Machine-learning estimates, not calculations

Compound; Method; Remark; Work of separation W_sep [J m-2]
Pm-3m LaZn(100) on R-3m KNdTe2(10-11); ML-predicted r2SCAN+rVV10; this method failed a lab check: work of separation; 0.8
P42/nmc HfO2(100) on R-3m NaInS2(10-14); ML-predicted r2SCAN+rVV10; -; 0.6
rhombohedral LiRhO2(0001) on top of rhombohedral MgAl2Se4(0001); ML-predicted r2SCAN+rVV10; -; 0.4
orthorhombic Cu2GeTe3(101) on top of trigonal CaMg2Bi2(0001); ML-predicted r2SCAN+rVV10; this method failed a lab check: work of separation; 0.8
orthorhombic MgSiN2(010) on top of scheelite CaWO4(001); ML-predicted r2SCAN+rVV10; -; 2
rock-salt MgO(100) on top of monoclinic BiSe2(100); ML-predicted r2SCAN+rVV10; -; 0.4
CsCl-type TlCl(110) on top of orthorhombic SiS2(010); ML-predicted r2SCAN+rVV10; -; 0.2
monoclinic Ga2O3(100) on top of orthorhombic SrN6(001); ML-predicted r2SCAN+rVV10; -; 0.5
R-3c Ti2O3(11-20) on Fdd2 Y3Ge5(010); ML-predicted r2SCAN+rVV10; -; 1.3
Ca(111) on W-ended W2B(001) (CuAl2 structure); ML-predicted r2SCAN+rVV10; this method has passed no lab check, and failed one on pairs that react; 2.4
interface between Li(110) and Sr-terminated SrZrO3(101) (orthorhombic perovskite structure); ML-predicted r2SCAN+rVV10; this method failed a lab check: a work of adhesion's change between two substrates; 0.9
α-Pa(110) on top of tetragonal Ni2B(101); ML-predicted r2SCAN+rVV10; -; 4.5
cubic RbI(100) on top of skutterudite IrAs3(100); ML-predicted r2SCAN+rVV10; -; 0.2
F-43m AlSb(110) on Pnma MgB4(101); ML-predicted r2SCAN+rVV10; -; 1.5
TiSi2(001) (Fddd) on top of rock-salt HoAs(100); ML-predicted r2SCAN+rVV10; -; 1.6
interface between Ir(111) and PbWO4(101) (scheelite structure); ML-predicted r2SCAN+rVV10; this method failed a lab check: a work of adhesion's change between two substrates; 0.8